| Formula | Functional | Remark | Work of separation [J m-2] |
|---|---|---|---|
| Nb6C5(110) [C2/m]/Ga2AsP(001) [P-4m2] [zincblende (100)] interface | ML-r2SCAN+rVV10 | this method failed a lab check | 2.59 |
| TlBiS2(0001) [R-3m]/Ge(111) [Fd-3m] interface | ML-r2SCAN+rVV10 | this method failed a lab check | 0.63 |
| ZrO2(110) [Fm-3m]/BN(0001) [P63/mmc] interface | ML-r2SCAN+rVV10 | this method failed a lab check | 0.47 |
| Fm-3m NaCl(110) on F-43m BN(100) | ML-r2SCAN+rVV10 | this method failed a lab check | 0.58 |
| P4/nmm ZrSiS(001) on Pmc21 ScAlN2(010) [wurtzite (10-10)] | ML-r2SCAN+rVV10 | this method failed a lab check | 0.87 |
| Li2ZrF6(10-10) [P-31m]/MgH2(101) [P42/mnm] interface | ML-r2SCAN+rVV10 | this method failed a lab check | 0.58 |
| NbAs(001) [I41md]/PtP2(110) [Pa-3] interface | ML-r2SCAN+rVV10 | this method failed a lab check | 3.80 |
| CaAg(111) [Cmcm]/TlF(001) [Pbcm] interface, lattice match 2 | ML-r2SCAN+rVV10 | this method failed a lab check | 0.96 |
| Ag(111) [Fm-3m]/Cu3Ge(100) [Pmmn] interface | ML-r2SCAN+rVV10 | this method failed a lab check | 2.22 |
| PbCl2(100) [Pnma]/BaTiO3(010) [Amm2] interface | ML-r2SCAN+rVV10 | this method failed a lab check | 1.08 |
| Hf2Si(101) [I4/mcm]/SrIn2O4(001) [Pnma] interface | ML-r2SCAN+rVV10 | this method failed a lab check | 2.77 |
| P-421m BaS3(100) on I4/mmm Pt2Si(101) | ML-r2SCAN+rVV10 | this method failed a lab check | 1.21 |
| Sb(01-15) [R-3m]/TlF3(010) [Pnma] interface | ML-r2SCAN+rVV10 | this method failed a lab check | 1.10 |
| ScAuSn(110) [F-43m]/Dy(10-10) [P63/mmc] interface | ML-r2SCAN+rVV10 | this method failed a lab check | 2.65 |
| In(101) [I4/mmm]/Co2MnAl(111) [Fm-3m] interface | ML-r2SCAN+rVV10 | this method failed a lab check | 3.14 |
| ScPtSb(110) [F-43m]/SnSb2Te4(0001) [R-3m] interface | ML-r2SCAN+rVV10 | this method failed a lab check | 0.78 |
| TiO2(110) [P42/mnm]/As2Se3(010) [P21/c] interface | ML-r2SCAN+rVV10 | this method failed a lab check | 0.30 |
| NiSi2(110) [Fm-3m]/ScTaO4(11-1) [P2/c] interface | ML-r2SCAN+rVV10 | this method failed a lab check | 0.87 |
| NaF(100) [Fm-3m]/GdNbO4(010) [C2/c] interface | ML-r2SCAN+rVV10 | this method failed a lab check | 0.58 |
| Cmc21 Si2N2O(110) on F-43m InAs(110) | ML-r2SCAN+rVV10 | this method failed a lab check | 0.87 |
| TiAl3(001) [I4/mmm]/ScAl3(100) [Pm-3m] interface | ML-r2SCAN+rVV10 | this method failed a lab check | 3.23 |
| P42/mnm SnO2(100) on I-4 Cu2ZnSnSe4(100) | ML-r2SCAN+rVV10 | this method failed a lab check | 0.88 |
| Zr2Si(211) [I4/mcm]/InGa3N4(010) [Cm] [wurtzite (11-20)] interface | ML-r2SCAN+rVV10 | this method failed a lab check | 2.80 |
| R-3m RbTbSe2(0001) on Pnma SrH2(001), fit 4 | ML-r2SCAN+rVV10 | this method failed a lab check | 0.21 |